Machine-learning estimates for real and hypothetical materials (not simulated directly).

CdSnO3 in Pna21, (010) surface by ML-r2SCAN+rVV10 → IP 6.63 eV
2L-ZrO$_2$ by ML-r2SCAN+rVV10 (remark: this method failed a lab check) → work of separation W$_{sep}$ 0.399 J m-2
Hf$_3$Ta/amorphous HfO$_2$ interface by ML-r2SCAN (remark: a learned potential made the glass) → work of adhesion W$_{ad}$ for rigid separation 3.91 J m-2
Y-Tl-Al compound Y$_2$Tl$_3$Al$_5$ in No. 36 by ML-r2SCAN → compression modulus 65 GPa
MgZr2TiN in P4/mmm by ML-r2SCAN → room-temperature resistivity 39.9 uOhm cm
tantalum platinum carbide Ta$_4$Pt$_2$C$_3$ in No. 164, (10$\bar{1}$2) surface plane by an ML model of the study of adsorption in HSE06 (starting from r2SCAN's structures) → hydrogen adsorption energy calculated with the HSE06 hybrid functional -0.79 eV
ZrB8 in Cm by ML-r2SCAN → ΔH$_f$ -0.24 eV atom⁻¹
Fm$\bar{3}$m PtIn$_2$(111) contact to P$\bar{6}$m2 InSe(0001) by ML-r2SCAN+rVV10 with HSE06 band edges (remark: this method failed a lab check) → Φ$_{Bn}$ -0.26 eV
RuO$_2$(110)–PdSe$_2$ monolayer interface by ML-r2SCAN+rVV10 with HSE06 band edges (remark: this method failed a lab check) → Φ$_{Bn}$ 1.33 eV
GaAs0.5Sb0.5/Hg0.4375Zn0.5625S0.875Se0.0625Te0.0625 on AlAs(001) by ML-HSE06 + SOC (remark: this method failed a lab check) → valence band offset E$_v$(GaAs$_{0.5}$Sb$_{0.5}$) − E$_v$(Hg$_{0.4375}$Zn$_{0.5625}$S$_{0.875}$Se$_{0.0625}$Te$_{0.0625}$) 1.33 eV
K$_3$LiInBi$_2$As in No. 5 by ML-r2SCAN+rVV10 → predicted band gap 0.41 eV
In$_{0.125}$Ga$_{0.875}$As/ZnS interface on a (001) GaAs substrate by ML-HSE06 + SOC (remark: this method failed a lab check) → valence band offset E$_v$(In$_{0.125}$Ga$_{0.875}$As) − E$_v$(ZnS) 1.39 eV